Surrogate-model predictions

Crystal	Theory	Work of separation [J/m²]
HfN (100) with a V3S (100) overlayer	ML-estimated r²SCAN+rVV10	3.5